# Neural-network predictions for possibly hypothetical materials

| formula | space group | case | functional | remark | transition level above valence band (+1/0) [eV] |
|---|---|---|---|---|---|
| IrPS | P213 | F-on-S substitution | ML-HSE | further charges may be stable | 1.98 |
| Bi2O3 | Pccn | Ce-on-Bi substitution | ML-HSE | further charges may be stable | 2.16 |
| SnBi2Te4 | R-3m | O-on-Te substitution | ML-r2SCAN+rVV10 with HSE06 band edges | further charges may be stable | 0.01 |
| grossular garnet Al2Ca3Si3O12 | - | Sr-on-Ca substitution | ML-DD-RSH-CAM | further charges may be stable | 2.11 |
| CuYBaTe3 | Cmcm | F-on-Te substitution | ML-HSE | further charges may be stable | 1.15 |
| ordered Bi2Te2.5Se0.5 | Cm | F-on-Se substitution | ML-HSE | further charges may be stable | 0.71 |
| W3Te2Se4 | P-6m2 | Re on W's site | ML-r2SCAN+rVV10 with HSE06 band edges | further charges may be stable | 0.93 |
| In2AsP | R3m | interstitial H | ML-HSE | further charges may be stable | 0.84 |
| Sc2S3 | Fddd | interstitial H | ML-HSE | further charges may be stable | 1.97 |
| Sn2O5S | P-421c | Bi-on-Sn substitution | ML-r2SCAN with HSE06 band edges | further charges may be stable | 3.03 |
| ordered Ga0.75In0.25N | Cm | N interstitial | ML-HSE | further charges may be stable | 1.68 |
| VCuO3 | R-3 | N-on-O substitution | ML-HSE | further charges may be stable | 0.27 |